Estimated by a model fitted to DFT

estimated r2SCAN+rVV10 predicts that Fd-3m Lu2Ti2O7(110) on F-43m VFeSb(110) has a work of separation of 1.31 J/m2.